Surrogate-model predictions

## Cmce Bi2TeO6(110) on P4/nmm BiOCl(001)
surrogate r2SCAN+rVV10 results
work of separation: 0.4 J/m²

## hexagonal Tb (10$\bar{1}$1)/orthorhombic Zr$_{3}$AlN (021)
surrogate r2SCAN+rVV10 results
work of separation: 2.9 J/m²

## cubic Mo (100)/orthorhombic CuTe (001)
surrogate r2SCAN+rVV10 results
work of separation: 2.3 J/m²

## cubic MgO (100)/orthorhombic Ba$_{2}$ZnAs$_{2}$ (010)
surrogate r2SCAN+rVV10 results
work of separation: 0.5 J/m²

## Ru(0001) on Si-ended V3Si(111) (A15 structure)
surrogate r2SCAN+rVV10 results
remark: this method has passed no lab check, and failed one on pairs that react
work of separation: 4.8 J/m²

## P4/nmm Ta2Se(001) on I-42m Ag2BaGeS4(001)
surrogate r2SCAN+rVV10 results
remark: this method failed a lab check: work of separation
work of separation: 0.4 J/m²

## cubic Mo (110)/hexagonal Nb$_{2}$AlC (0001)
surrogate r2SCAN+rVV10 results
work of separation: 5.4 J/m²

## cubic CoSi$_{2}$ (110)/cubic Ba$_{3}$SnO (100)
surrogate r2SCAN+rVV10 results
work of separation: 2 J/m²